These calculated values have been blurred a little, so none is exact.

Next is vacancy-mediated Hf diffusion on the La sublattice in hexagonal lanthanum oxide (q=-2), where approximate r²SCAN puts the max. E_TS over solute jumps at about 1.5 eV.
Within approximate r²SCAN, the grain boundary segregation free energy for Na in Ta at 500 K comes to about -1.34 eV.
In this work, the transition level ε(2-/1-) measured from the VBM for Mg on Hf's site next to a vacancy of O in HfZrO4 (Pc, an ordered alloy) at the approximate PBE0 level is 5.32 eV.
Q: What is the approximate r²SCAN partition energy ΔE_part (Si0.5Ge0.5 − Si) for a substitutional Tl impurity (Ge or Si site) at the Si0.5Ge0.5-on-Si(110) interface (at a coverage of 1.19 × 10¹⁴ atoms cm⁻²) (remark: the alloy is an ordered stand-in)? A: about -0.19 eV.
We consider As_i diffusion in garnet YAG (q=-1) (remark: In r2SCAN a form with the displaced host atom further from the guest, or the host further rearranged, lies up to 0.4 eV below the lowest compact form; The lowest form's or the saddle's largest moves, in the smaller cell and then in HSE06, add up to over 0.8 Å, so HSE06's value is less sure), for which the approximate r²SCAN migration barrier for 3D percolation is 1.17 eV.
Here the E_m in the (0 1 0) plane (upper bound) for Zr_i diffusion in monoclinic hafnium oxide (q=+4) is given by approximate r²SCAN as about 2.09 eV.
The short answer is that the approximate r2SCAN with HSE06 band edges Φ_Bp for an Au/F-terminated diamond(111) stack (remark: this method failed its lab check) is about 4.1 eV.
Modelling As on Ge's site next to a vacancy of O in rutile GeO2 (P42/mnm) with approximate HSE, one finds that the E_b for neutral defects (> 0 is attractive) is 2.07 eV.
In the approximate HSE06+SOC description of the InGaP (43.75% In)/GaP heterojunction on a (001) GaP substrate, the E_v(first layer) - E_v(second layer) is about 0.4 eV.
We report the approximate r²SCAN W_sep (unrelaxed) for Ti on an a-Al2O3 substrate (remark: a learned potential made the glass) as about 4.04 J m⁻².
Within approximate r2SCAN with HSE06 band edges, the Φ_Bn for a Ru2Si/CdSe(000-1) stack (remark: this method failed a lab check: a barrier's change between two contacts on one III–V crystal; this method failed a lab check: a barrier's change between two nitrides or other such compounds on Si or Ge) comes to about 0.14 eV.
